Task: estimate the ML-r²SCAN result for amorphous Co-P-Al (24 at.% P and 12 at.% Al, balance Co) (remark: a learned potential made the glass).
Answer: formation energy relative to the pure elements -0.24 eV/atom

Task: estimate the ML-HSE result for amorphous germanium tantalum aluminum oxide (Ge₀.₇₅Ta₀.₂Al₀.₀₅O₂.₀₇₅) (remark: a learned potential made the glass).
Answer: estimated band gap including tail states 4.86 eV

Task: estimate the ML-r²SCAN result for hexagonal SrHf₃Sn₃Po₃Ru₃ in P6̄2m, hexagonal.
Answer: plasma frequency 2.40 eV

Q: What does ML-r2SCAN+U give for tetragonal V₂SbO₆ in P4₂nm, tetragonal?
A: The estimated band-gap energy is 0.69 eV.

Task: estimate the ML-r2SCAN+rVV10 result for a cubic VN(100)/β-In₂S₃(001) stack (remark: this method failed a lab check).
Answer: work of separation per unit area 0.85 J m-2

Q: What does ML-r2SCAN+rVV10 give for monoclinic C₁₄H₁₀CdSn₁₂S₂ in C2/c, monoclinic?
A: The formation energy from the elements is 0.00 eV/atom.

Q: What does ML-r2SCAN+rVV10 give for the (001) surface of GaIn5Te8 in P-42m?
A: The ionization potential (IP) is 5.37 eV.

Task: estimate the ML-r2SCAN+rVV10 result for Be12Hg3Te12S in Aem2.
Answer: hole mass 0.44 m0

Q: What does ML-r2SCAN+rVV10 give for Fm-3m K2SiF6(111) on Cmc21 Bi2SiO5(110) (remark: this method failed a lab check)?
A: The work of separation per unit area is 0.38 J m-2.

Q: What does ML-r2SCANh give for rhombohedral Lu₆IrO₁₂ in R3̄, rhombohedral?
A: The estimated band-gap energy is 1.75 eV.

Q: What does ML-GGA-PBEsol give for the rhombohedral CaBi₂PdO₆(022̄1) surface in R3, rhombohedral?
A: The ionization potential (IP) is 4.63 eV.

Task: estimate the ML-HSE result for monoclinic CuTe₂Br in P2₁/c, monoclinic.
Answer: estimated band-gap energy 1.41 eV

Q: What does ML-r2SCAN+D4 give for C10N2SF6 in P21?
A: The formation energy from the elements is -0.46 eV/atom.

Task: estimate the ML-r²SCAN result for amorphous P-B-Al (30 at.% B and 14 at.% Al, balance P) (remark: a learned potential made the glass).
Answer: volumetric mass density 3.40 g/cc

Task: estimate the ML-r²SCAN result for Mg on Ga2AsP(001).
Answer: interfacial energy σ -0.12 J m-2

Q: What does ML-r²SCAN give for the (10-3) surface of Zn2MnSiO4(OH)2 in P21/c?
A: The ionization potential (IP) is 4.94 eV.

Task: estimate the ML-r2SCAN with HSE06 band edges result for a nitrogen monovacancy in tetragonal TlAlN₂ in I4̄2d, tetragonal (remark: further charges may be stable).
Answer: (+/0) thermodynamic transition level above the valence band edge 1.52 eV

Task: estimate the ML-r2SCAN+rVV10 result for silver dissolved at low concentration in rhombohedral Bi in R3̄m, rhombohedral.
Answer: enthalpy of solution from the pure element 1.09 eV

Q: What does ML-HSE give for monoclinic NaGeSbSe₃ in Cc, monoclinic?
A: The estimated band-gap energy is 1.30 eV.

Q: What does ML-r²SCAN give for orthorhombic Mg₁₅Mn₂₄V₅Pd₃₆ in Amm2, orthorhombic?
A: The formation energy from the elements is -0.49 eV/atom.

Q: What does an ML model of a dielectric-dependent hybrid + spin-orbit coupling give for β-Al1.5In0.5O3/β-Al0.75In0.5Ga0.75O3 on β-Ga2O3(001) (remark: this method failed a lab check)?
A: The electron barrier from β-Al₁.₅In₀.₅O₃ into β-Al₀.₇₅In₀.₅Ga₀.₇₅O₃ is -0.76 eV.

Task: estimate the ML model of a dielectric-dependent hybrid + spin-orbit coupling result for the β-Al₀.₂₅In₀.₅Ga₁.₂₅O₃/β-(InₓGa₁₋ₓ)₂O₃ (x = 0.125) heterojunction, coherently strained to (010)-oriented β-Al₀.₅In₀.₂₅Ga₁.₂₅O₃ (remark: this method failed a lab check).
Answer: hole barrier from β-Al₀.₂₅In₀.₅Ga₁.₂₅O₃ into β-In₀.₂₅Ga₁.₇₅O₃ 0.17 eV

Q: What does ML-r2SCAN+rVV10 with HSE06 band edges give for a TiAl(101) coating on BaSO₄(100)?
A: The ΦBn is 2.58 eV.

Task: estimate the ML-r2SCAN+rVV10 with HSE06 band edges result for Cu(001) on Si3N4(10−10) (β-silicon nitride structure).
Answer: ΦBn 3.64 eV